Within ML-HSE06+SOC, the interface of In0.75Ga0.25As0.875Sb0.125 with GaSb (substrate: InP(001)) (remark: this method failed a lab check) is found to have a band offset VBM(In0.75Ga0.25As0.875Sb0.125) − VBM(GaSb) of -0.6 eV.

Within ML-r2SCAN meta-GGA, glassy NiCoB (atomic ratio Ni:Co:B = 55:19:26) (remark: a learned potential made the glass; the modulus is about 15% above a fully relaxed glass's) is found to have a Young modulus of 153 GPa.

Within ML-r²SCAN+rVV10, amorphous Ga78Al22 oxide (remark: a learned potential made the glass) is found to have a Young modulus of 124 GPa.

TlY2Cu4Mg2 in C2/m was studied in ML-r2SCAN meta-GGA, where its heat of formation equals -0.2 eV per atom.

Within ML-r2SCAN meta-GGA, a dilute Rh solute in Co in Fm-3m is found to have a solution energy E_sol (elemental solute reference) of 0.2 eV.

Within ML-r2SCAN meta-GGA, CaCu2O4 (calcium copper oxide) in I4_1/amd is found to have an effective mass of electrons of 1.6 mₑ.

Pa2BeO6 (protactinium beryllium oxide) in Cc was studied in ML-r²SCAN+rVV10, where its compression modulus equals 162 GPa.

Within ML-r2SCAN meta-GGA, Ba4Zn2Cu14O13 (barium zinc copper oxide) in R3m is found to have a hole eff. mass of 6 mₑ.

Within ML-r²SCAN with HSE06 band edges, a CuZn contact to 6H-SiC(0001) (remark: this method failed a lab check) is found to have an n-type SBH of 1.2 eV.

Sr3BiAs (strontium bismuth arsenide) in P2_1/c was studied in ML-r²SCAN+rVV10, where its heat of formation equals -1.2 eV per atom.

Ac2Al2Br2Cr2O11 in P312 (300 K) was studied in ML-r2SCAN meta-GGA, where its monoisotopic lattice thermal conductivity equals 2.5 W m-1 K-1.

Within ML-r²SCAN+U, YbCrF6 (ytterbium chromium fluoride) in R-3 is found to have a hole eff. mass of 14 mₑ.

Within ML-r2SCAN meta-GGA, C15H17CuN5O in P2_1 (300 K) is found to have a monoisotopic lattice thermal conductivity of 1.3 W m-1 K-1.

Within ML-HSE06+SOC, the interface of In0.1875Ga0.8125As0.9375P0.0625 with AlxGa1−xAs (x = 0.9375) (substrate: In0.125Al0.875As(001)) (remark: this method failed a lab check) is found to have a band offset VBM(In0.1875Ga0.8125As0.9375P0.0625) − VBM(Al0.9375Ga0.0625As) of 0.5 eV.

Ca6Nb2O11 in P1 was studied in ML-HSE06 hybrid DFT, where its predicted E_gap equals 5.2 eV.

The (110) facet of Ga4Sb2Te3 in Imm2 was studied in ML-r²SCAN+rVV10, where its IP equals 5.1 eV.

Within ML-DD-RSH-CAM, Al on Na's site in Na8TiP4 in Fd-3m (remark: further charges may be stable) is found to have a donor level (0/+1) above Ev of 2.0 eV.

an amorphous SiO2/HfO2 stack with an oxide layer whose cations are 75% gallium and 25% neodymium was studied in ML-r2SCAN meta-GGA (remark: a learned potential made the glass; this method failed a lab check; the HfO2 is largely crystalline), where its Vth change equals -0.12 V.

Within ML-r2SCAN meta-GGA, Na2Ta5N8 (sodium tantalum nitride) in P2/m is found to have a predicted E_gap of 0.0 eV.

PrY7V8O32 (praseodymium yttrium vanadium oxide) in I-4 was studied in ML-HSE06 hybrid DFT (remark: 4f levels left out), where its predicted E_gap equals 4.4 eV.

Within ML-r²SCAN+rVV10, Br6FNb3S in Cm is found to have a shear modulus μ of 18 GPa.

Within ML-r2SCAN meta-GGA, the (110) facet of Au2Ge4Pr2Ru3Zn5 in Im-3m is found to have a surface energy γ of 1.3 J m⁻².

Within ML-r2SCAN meta-GGA, DyPtRh intermetallic in Cmcm is found to have a compression modulus of 165 GPa.

an Os contact to AlGaN2(10-10) was studied in ML-r2SCAN meta-GGA, where its interfacial energy σ equals 3.5 J m⁻².

The (130) surface of AgVO2(SO4)·H2O in P21/c was studied in ML-r2SCAN meta-GGA, where its IP equals 6.8 eV.

Within ML-r²SCAN+rVV10, Cs2TlScBr6 (cesium thallium scandium bromide) in R-3 is found to have an effective mass of electrons of 2.4 mₑ.

C3Cr8N2 in R-3m was studied in ML-r2SCAN meta-GGA, where its heat of formation equals -0.2 eV per atom.

the interface of BaxSr1−xTiO3 (x = 0.5) with PbZrO3 (substrate: YScO3(001)) was studied in an ML model of a dielectric-dependent hybrid+SOC (remark: this method failed a lab check), where its band offset CBM(PbZrO3) − CBM(Ba0.5Sr0.5TiO3) equals 0.5 eV.

The (213) surface of Fr2CaI2Cl2 in I4/mmm was studied in ML-r²SCAN+rVV10, where its surface energy γ equals 0.2 J m⁻².

La vacancy hopping in lanthanum scandium oxide (LaScO3) in Pnma (ion charge: 3, path: the easiest) was studied in ML-r²SCAN on a learned potential's paths, where its migration energy barrier equals 3.5 eV.

Within ML-r²SCAN+rVV10, FO2PbSb in P3m1 is found to have an effective mass of electrons of 0.6 mₑ.

Within ML-HSE06 hybrid DFT, CaLaBiTe in R3m is found to have a predicted E_gap of 0.7 eV.